tetragonal KAcOS (P4/nmm) | ML-r2SCAN shifted to the HSE06 gap | refractive index at a wavelength of 589 nm 2.04
cubic HgBe4S8 (F-43m) | ML-DFT-r2SCAN | longitudinal sound velocity 5.64 km/s
cubic CaMg3Sn4O12 (Im-3) | ML-DFT-HSE06 | predicted smallest same-k valence-to-conduction gap with SOC 3.97 eV
orthorhombic MnNb2ZnPt2 (Immm) | ML-DFT-r2SCAN | elastic modulus (E) 194 GPa
monoclinic Y2Ni6Al (C2/m) | ML-DFT-r2SCAN | L* 81.3
HfTi2Fe4Sb4 (I-42m) | ML-DFT-r2SCAN | maximum shear piezoelectric response d_shear 12.7 pC/N
HoInO3 (Pnma), at 300 K | ML-DFT-r2SCAN | median MFP of heat-carrying phonons 3.37 nm
triclinic Ge2WO5 (P1), at T = 300 K | ML-DFT-r2SCAN | heat-capacity-weighted anharmonic phonon linewidth as a percentage of frequency 3.60
orthorhombic Y3HgB (Pnna) | ML-DFT (LDA) | net magnetic moment μ 0.002 μ_B/atom
BeGa2SnAs4 (I-4) | ML-DFT-r2SCAN | total infrared intensity 1693 km/mol
orthorhombic Cs2S3 (010) covered by tetragonal TiAlN2 (001) [rock salt (100)], lattice match 2 | ML-r2SCAN+rVV10 | minimum atom–atom distance between film and substrate 2.43 Å
trigonal Ni2Au (P-3) | ML-DFT-r2SCAN | largest principal plasma frequency 5.52 eV
CaCoPdAl (F-43m) | ML-DFT-r2SCAN | slope of ln(magnetic moment) vs. ln(volume) 1.03
tetragonal Mg2ScPt9 (P4/mmm) | ML-DFT-r2SCAN | bare intraband plasma frequency ħω_p 5.24 eV
orthorhombic K4AuBr3 (Cmmm) | ML-DFT-HSE06 | predicted smallest same-k valence-to-conduction gap with SOC 4.01 eV
orthorhombic Cu2Sc2O5 (Pna21) | ML-DFT-r2SCAN | energy offset ΔE to the next same-spin valence band 0.000 eV
hafnium-antimony-selenium glass (33 at.% Hf, 45 at.% Sb and 22 at.% Se) | ML-r2SCAN+rVV10 (remark: a learned potential made the glass) | mean coordination 6.2
monoclinic Sr2InNbO6 (C2/m), substitutional Ru impurity at the Nb site (RuNb), at the allowed chemical potentials that minimize its formation energy | ML-r2SCAN with HSE06 band edges (remark: further charges may be stable) | formation energy at the VBM for charge state +2 -1.98 eV
NbCr2 (I41/amd) | ML-DFT-r2SCAN | absorption cross section per unit volume of a small sphere in water from 700 to 1350 nm 3.19 μm²/μm³
hexagonal LaHfCr4Al2 (P-6m2) | ML-DFT-r2SCAN | transport spin polarization P_t 7 %
monoclinic Y3ZrCu3 (C2/m) | ML-DFT-r2SCAN | electrical resistivity times electron MFP 25.2 ×10⁻¹⁶ Ω m²
triclinic Hg6PWSe8Cl2 (P-1) | ML-DFT-r2SCAN | predicted hydrostatic deformation potential of the gap (dE_g/dlnV) -0.07 eV
tetragonal YIrNiSi2 (I-4m2) | ML-DFT-r2SCAN | elastic modulus (E) 226 GPa
orthorhombic Er3Ni4B5Rh2 (Cmcm) | ML-DFT-r2SCAN | elastic anisotropy index Aᵁ 0.152